Estimates for ideal, clean interfaces

We ran estimated r2SCAN+rVV10 on P42/mnm MoO2(100) on I-42d CuGaSe2(103) (remark: this method failed a lab check: work of separation) and found that its interface separation energy is 0.9 J/m^2. We ran estimated r2SCAN+rVV10 on I4/m Ti5Se4(110) on I4/mmm NbGa3(001) and found that its interface separation energy is 1.5 J/m^2.